Machine-learning estimates, not calculations

Formula, Functional, Remark, Ideal work of separation [J m⁻²]
P63/mmc Hf2S(0001) on I-4 Ti3Ge(101), estimated r2SCAN+rVV10, -, 3.47
MoP (10-11)/Mo3B2 (201), estimated r2SCAN+rVV10, -, 3.91
Fd-3m YPt2(100) on Pnma Ru2Si(100), estimated r2SCAN+rVV10, -, 4.05
Fm-3m ZrC(100) on I-42d ZnSnAs2(110), estimated r2SCAN+rVV10, this method failed a lab check: work of separation, 1.03
Ta5B6 (111)/TbNiSb (100), estimated r2SCAN+rVV10, this method failed a lab check: work of separation, 2.95
Pt (100)/ZrRu (110), estimated r2SCAN+rVV10, -, 5.6
GaF3 (01-12)/Li2CeP2 (0001), estimated r2SCAN+rVV10, -, 0.72
Al (110)/ZrAl3 (101), estimated r2SCAN+rVV10, -, 2.37
Cu2ZnSnSe4 (001)/ZnSnP2 (100), estimated r2SCAN+rVV10, -, 0.65
YPd3 (100)/SrHfO3 (101), estimated r2SCAN+rVV10, this method failed a lab check: work of separation, 2.46
Ca(111) on CaWO4(001) (scheelite structure), estimated r2SCAN+rVV10, this method failed a lab check: a work of adhesion's change between two substrates, 1.27
MgSb2O6 (001)/SrSi6N8 (100), estimated r2SCAN+rVV10, -, 3.91
Pnnm CuSe2(101) on Pnnm In4Te3(010), estimated r2SCAN+rVV10, this method failed a lab check: work of separation, 0.33
P21/c MoO2(100) on P63/mmc CuAlO2(11-20), estimated r2SCAN+rVV10, this method failed a lab check: work of separation, 1.66
ZnAl2S4 (100)/YN (100), estimated r2SCAN+rVV10, -, 0.79
YPd3 (100)/Pb2ZrTiO6 (110) [perovskite (100)], estimated r2SCAN+rVV10, this method failed a lab check: work of separation, 2.6